Note: every value here is a machine-learned estimate of the named method's result; none was calculated or measured. Some random noise has been added.

Property: interfacial segregation energy (energy at the preferred interface site, taking the semiconductor interior as zero); system: substitutional Be on the Ge site located at the Ge(110)/C49-TiSi2 boundary (remark: an idealized interface); surrogate r2SCAN value: -0.9 eV.
Surrogate HSE06 puts the pairwise binding energy for a complex of the Pd_B substitutional defect and a single Si atom replacing As at nearest-neighbour separation in zinc-blende BAs (remark: all defects neutral) at 0.8 eV.
Entry for In(101) on anti-CdI2-type Ta2C(0001) with a sheet density of 1.2e15 Zr atoms per cm² between them (remark: this method has passed no lab check, and failed one on pairs that react): surrogate r2SCAN+rVV10 work of separation (relaxed separated slabs minus the joined interface, per unit area, with the impurity on its preferred side) = 2.6 J/m2.
Using surrogate HSE06, we find that the interstitial trapping energy for a dopant-vacancy complex of composition GaV in silicon after capturing an interstitial Ni atom (remark: all defects neutral) is about 3.35 eV.
Method: surrogate HSE06; property: neutral-pair binding energy; structure: the nearest-neighbour pair of interstitial W and the Si_Sn substitutional defect in SnO (P4/nmm); value: -0.8 eV.
With the surrogate r2SCAN functional, the relaxed adhesion energy (work per area to split the interface, minimized over which surface keeps the impurity) for Re(0001) in contact with Pb-ended tetragonal perovskite-type PbTiO3(100) across an interface containing S at an areal density of 7.7 nm^-2 (remark: not checked against measurements) works out to about 0.11 J/m².
This section concerns S substituting for Si at the interface that Si(001) forms with amorphous La2O3 (remark: an idealized interface; a learned potential made the glass), whose segregation energy (minimum dopant energy over interface sites minus its energy within the semiconductor) in surrogate r2SCAN is -0.7 eV.
Surrogate r2SCAN | an interface between GdSi2 (ThSi2 type) and Si(001) containing a single Ag interstitial (remark: an idealized interface) | energy of segregation (dopant at the optimal interface site minus dopant in the semiconductor) | -2.73 eV
Going by surrogate r2SCAN, the work of separation (relaxed separated slabs minus the joined interface, per unit area, with the impurity on its preferred side) for an interface holding 0.59 ML of Cl between Pd(111) and WO3(010) (monoclinic tungsten trioxide structure) (remark: not checked against measurements) should be 0.06 J/m2.
When Pt(111) deposited over 0.77 ML of N on rock salt-type MgO(110) (remark: this method failed a lab check: a work of adhesion's change between two substrates) is treated with surrogate r2SCAN+rVV10, the relaxed interfacial work of separation is about 0.4 J/m2.
The short answer is that the surrogate r2SCAN bulk-to-interface segregation energy for an extra Li atom between lattice sites at the Si(001) face beneath a layer of Nb (bcc) (remark: an idealized interface) is about -0.2 eV.
